Estimated by a model fitted to DFT

P4/mmm NbRu(110) on F-43m NbFeSb(100); ML-estimated r2SCAN+rVV10 (remark: this method failed a lab check: work of separation); work of interfacial separation 3.8 J/m^2
P63/mcm Nb5N6(0001) on P-6m2 InSe(0001); ML-estimated r2SCAN+rVV10 (remark: this method failed a lab check: work of separation); work of interfacial separation 1.26 J/m^2
Imm2 Cu2SnTe3(101) on P-62m Pt2Ge(10-10); ML-estimated r2SCAN+rVV10; work of interfacial separation 1.81 J/m^2
BAs (110) on top of Mg2NF (001); ML-estimated r2SCAN+rVV10; work of interfacial separation 0.56 J/m^2
Pn-3m SiC2N4(110) on Fm-3m CeO2(110); ML-estimated r2SCAN+rVV10; work of interfacial separation 0.58 J/m^2
PtTe2 (0001) on top of Ti3InN (100); ML-estimated r2SCAN+rVV10; work of interfacial separation 1.75 J/m^2
ZrB2 (0001) on top of BaGeO3 (001); ML-estimated r2SCAN+rVV10 (remark: this method failed a lab check: work of separation); work of interfacial separation 1.23 J/m^2
Fm-3m LaS(100) on F-43m BeTe(110); ML-estimated r2SCAN+rVV10 (remark: this method failed a lab check: work of separation); work of interfacial separation 0.63 J/m^2
BaWO4 (001) on top of Gd3BiO3 (100); ML-estimated r2SCAN+rVV10; work of interfacial separation 0.95 J/m^2
WSi2 (101) on top of Ta5B6 (010); ML-estimated r2SCAN+rVV10; work of interfacial separation 4.31 J/m^2
BaAg5 (10-10) on top of LiTaO3 (11-20); ML-estimated r2SCAN+rVV10 (remark: this method failed a lab check: work of separation); work of interfacial separation 1.13 J/m^2
Ge (110) on top of HfGeO4 (001); ML-estimated r2SCAN+rVV10; work of interfacial separation 0.53 J/m^2